Machine-learning estimates for known or invented materials (not first-principles results).

Q: What does ML-DFT (r2SCAN) give for Sr$_4$AgIn$_3$ in #123?
A: The negative ratio of transverse to axial strain is 0.254.

Q: What does ML-r2SCAN shifted to the HSE06 gap give for CuZn(SeO$_4$)$_2$ in #14?
A: The ν$_d$ is 35.6.

Task: estimate the ML-r2SCAN+rVV10 result for CsUVCl6 in P312.
Answer: ferromagnetic stabilization energy relative to the lowest competing magnetic order -1 meV per magnetic atom

Q: What does ML-hybrid DFT (HSE06) give for Ba3Ca3MgB2S10 in C2/c?
A: The linear birefringence is 0.041.

Q: What does ML-DFT (r2SCAN) give for Cu$_3$(OH)$_2$F$_4$ in #14?
A: The phonon free energy at 200 K is 91.9 meV atom⁻¹.

Task: estimate the ML-r2SCAN + spin-orbit coupling result for YTmSiW$_2$O$_{10}$ in #14.
Answer: SOC-induced valence-band spin splitting 0.00 meV

Task: estimate the ML-DFT (r2SCAN) result for Li$_2$ZnTiO$_4$ in #31.
Answer: highest longitudinal piezoelectric coefficient g 162 mV m/N

Q: What does ML-DFT (r2SCAN) give for CaScPt2B in I-4m2?
A: The C66 is 45.8 GPa.